At the ML-hybrid DFT (HSE06) level, F on S's site in Na2S [Fm-3m] (remark: further charges may be stable) shows a charge-state transition level (1+/0) referenced to the VBM of 2.99 eV.
At the ML-DFT (r2SCAN) level, cubic yttrium monoxide [Pm-3m, cubic] shows an α$_V$/3 at 300 K of 12.8 10⁻⁶/K.
According to ML-DFT (r2SCAN), cubic Re$_2$WGe [Fm-3m, cubic] has a shear elastic modulus of 98 GPa.
At the ML-r2SCAN+rVV10 level, Be(0001) bonded to YB$_6$(111) (calcium hexaboride structure) (remark: this method failed a lab check) shows a work of separation W$_{sep}$ of 2.12 J m-2.
At the ML-DFT (r2SCAN) level, orthorhombic AlIn$_2$Tb [Pnma, orthorhombic] shows a plasma frequency ω$_p$ of 3.05 eV.
According to ML-DFT (r2SCAN), amorphous GeO$_2$–Al$_2$O$_3$ (98 mol% GeO$_2$, 2 mol% Al$_2$O$_3$) (remark: a learned potential made the glass) has a formation energy per atom (ΔE$_f$) of -2.13 eV atom⁻¹.
At the ML-r2SCAN+rVV10 with HSE06 band edges level, the orthorhombic ZnSiN$_2$(010)/tetragonal BaO$_2$(001) interface, coincidence cell 2 shows a ΔE$_v$ (ZnSiN$_2$ relative to BaO$_2$) of 0.48 eV.
At the ML-r2SCAN+rVV10 with HSE06 band edges level, the monoclinic LiTa$_3$O$_8$(110)/cubic InP(100) interface shows a ΔE$_v$ (LiTa$_3$O$_8$ relative to InP) of -3.65 eV.